{"formula": "CaSnIn", "sg": "No. 65", "xc": "ML-r²SCAN", "cohesive energy per atom [eV atom⁻¹]": 3.06}
{"formula": "Tm2Mg", "sg": "No. 62", "xc": "ML-r²SCAN", "K/μ": 1.85}